{"formula": "orthorhombic NaAlCu6Ge5O15", "sg": "Cmcm", "case": "at 300 K", "xc": "ML-r2SCAN meta-GGA", "lattice contribution to the thermal diffusivity [mm²/s]": 1.23}
{"formula": "SrYCuFeO5", "sg": "P4mm", "case": "at 300 K", "xc": "ML-r2SCAN+U", "lattice contribution to the thermal diffusivity [mm²/s]": 1.85}
{"formula": "trigonal Cs3Nd(PO4)2", "sg": "P-3m1", "case": "at 300 K", "xc": "ML-r2SCAN meta-GGA", "lattice contribution to the thermal diffusivity [mm²/s]": 0.59}
{"formula": "monoclinic ScNbO4", "sg": "P2_1/c", "case": "at 300 K", "xc": "ML-r2SCAN meta-GGA", "lattice contribution to the thermal diffusivity [mm²/s]": 2.17}
{"formula": "TlGaO2", "sg": "Pna21", "case": "at 300 K", "xc": "ML-r2SCAN meta-GGA", "lattice contribution to the thermal diffusivity [mm²/s]": 0.40}
{"formula": "Ca2LuTaO6", "sg": "P21/c", "case": "at 300 K", "xc": "ML-r2SCAN meta-GGA", "lattice contribution to the thermal diffusivity [mm²/s]": 1.39}
{"formula": "triclinic Ca12Zn9Se3S16", "sg": "P-1", "case": "at 300 K", "xc": "ML-r2SCAN+rVV10", "lattice contribution to the thermal diffusivity [mm²/s]": 1.55}
{"formula": "rhombohedral Y3SiS6", "sg": "R-3", "case": "at 300 K", "xc": "ML-r2SCAN meta-GGA", "lattice contribution to the thermal diffusivity [mm²/s]": 2.04}
{"formula": "tetragonal MnZrO4", "sg": "I4/m", "case": "at 300 K", "xc": "ML-r2SCAN+U", "lattice contribution to the thermal diffusivity [mm²/s]": 2.56}
{"formula": "orthorhombic BiCo3O6", "sg": "Cmmm", "case": "at 300 K", "xc": "ML-r2SCAN meta-GGA", "lattice contribution to the thermal diffusivity [mm²/s]": 5.8}
{"formula": "LaFe2Se3", "sg": "Cmcm", "case": "at 300 K", "xc": "ML-r2SCAN+rVV10", "lattice contribution to the thermal diffusivity [mm²/s]": 0.55}
{"formula": "monoclinic LiScNiF6", "sg": "C2/c", "case": "at 300 K", "xc": "ML-r2SCAN meta-GGA", "lattice contribution to the thermal diffusivity [mm²/s]": 1.37}